Surrogate-model predictions

monoclinic HfO2, pair made of a vanadium interstitial defect and a copper interstitial defect by ML-estimated HSE06 → binding energy Eb (neutral defects, energy cost of separating the pair) 1.01 eV